Machine-learning estimates for real and hypothetical materials (not calculations)

monolayer PtSe2 on Ag(111) by ML-r2SCAN+rVV10 with HSE06 band edges (remark: this method failed a lab check) -> electron barrier height 0.73 eV